Machine-learning estimates, not calculations

{"compound": "Li (110) deposited on LiF (110)", "method": "ML-r2SCAN+rVV10", "remark": "this method failed a lab check: a work of adhesion's change between two substrates", "work of separation W_sep [J m⁻²]": 0.8}
{"compound": "Ti₂GaN (0001) on VIr₃ (111)", "method": "ML-r2SCAN+rVV10", "work of separation W_sep [J m⁻²]": 5.8}
{"compound": "Ag₂BaGeS₄ (001) on PbF₄ (001)", "method": "ML-r2SCAN+rVV10", "work of separation W_sep [J m⁻²]": 0.6}
{"compound": "Hf₃Si₂ (110) on Y₄C₅ (010)", "method": "ML-r2SCAN+rVV10", "work of separation W_sep [J m⁻²]": 3.8}